Machine-learning estimates, not calculations

{"compound": "Fm-3m LaMg3(100) on Pm-3m YMg(100)", "method": "ML-estimated r²SCAN+rVV10", "work of separation [J/m²]": 2.2}